ML-r2SCAN+rVV10 with HSE06 band edges gives 1L-MoSSe (S side down) supported on Tl(0001) (remark: this method failed a lab check) a φBn of 0.2 eV.
ML-r2SCAN+rVV10 with HSE06 band edges predicts that 1L-MoSSe (Se side down) supported on VSe2 (remark: this method failed a lab check) has a φBn of 1.4 eV.